Approximate values from a learned model for real and hypothetical materials.

Task: estimate the ML-r2SCAN+rVV10 result for Bi6PtNi (C2/m).
Answer: formation energy -0.06 eV/atom

Task: estimate the ML-r2SCAN+rVV10 with HSE06 band edges result for the VSe2/single-layer ZrSe3 junction (remark: this method failed a lab check).
Answer: electron barrier 0.63 eV

Task: estimate the ML-HSE06 on a learned potential's paths result for Li vacancy (V_Li) diffusion in Mn2Li14O9 (P-3) (ion charge: 1, path: the easiest).
Answer: migration barrier 0.61 eV

Task: estimate the ML-DFT-PBEsol result for a (11-1)-oriented surface of RhSc2Ge2 (C2/m).
Answer: surface energy 1.40 J/m2

Task: estimate the ML-r2SCAN+rVV10 result for non-crystalline Ta0.82Hf0.11Sc0.07O2.375 (remark: a learned potential made the glass).
Answer: Young's modulus 98 GPa

Q: What does ML-r2SCAN+rVV10 give for C8H2Cu2N12O (C2)?
A: The electron effective mass is 10.3 m_e.

Task: estimate the ML-hybrid DFT (HSE06) result for substitutional Sb on the Sn site (Sb_Sn) in SnBa2 (Pnma) (remark: further charges may be stable).
Answer: transition level above valence band (+1/0) 0.31 eV

Task: estimate the ML-hybrid DFT (HSE06) result for Li4RhF7 (F-43m).
Answer: electronic permittivity 2.04

Task: estimate the ML model of a dielectric-dependent hybrid + SOC result for a Ba0.5Pb0.5Zr0.5Sn0.5O3/Ba0.5Sr0.5HfO3 heterostructure, (001) orientation, at the in-plane lattice constant of SrTiO3 (remark: this method failed a lab check).
Answer: hole barrier from the first layer into the second 0.78 eV

Task: estimate the ML-r2SCAN+rVV10 result for non-crystalline SrBOxNy (Sr:B = 97:3, O:N = 87:13) (remark: a learned potential made the glass).
Answer: formation energy -2.50 eV/atom

Q: What does ML-DFT (r2SCAN) give for Al3Cu2PdZrSc2 (Amm2)?
A: The estimated band gap is 0.00 eV.

Task: estimate the ML-DFT (r2SCAN) result for SnIr2CeSi (P4/nmm).
Answer: formation energy -0.92 eV/atom

Task: estimate the ML-DFT (r2SCAN) result for non-crystalline SiLaAlOxNy (Si:La:Al = 59:20:21, O:N = 86:14) (remark: a learned potential made the glass).
Answer: estimated gap with tail states 3.61 eV

Q: What does ML-r2SCAN+rVV10 give for amorphous Zr43Ti39La18 oxide (remark: a learned potential made the glass)?
A: The formation energy is -3.58 eV/atom.

Task: estimate the ML-DFT (r2SCAN) result for ZrNi2Si2 on an AlGaN2 (000-1) substrate.
Answer: interface energy 0.47 J/m²

Task: estimate the ML-r2SCAN+rVV10 with HSE06 band edges result for Pt3Sn (111) on a rutile-structured GeO2 (110) substrate.
Answer: electron barrier 0.73 eV